Surrogate-model predictions

| compound | theory | work of separation [J/m²] |
|---|---|---|
| hexagonal lithium peroxide (10-12) with a cubic zinc selenide (110) overlayer | ML-estimated r2SCAN+rVV10 | 0.7 |
| hexagonal cobalt(0001) with a cubic niobium(111) overlayer | ML-estimated r2SCAN+rVV10 | 4.1 |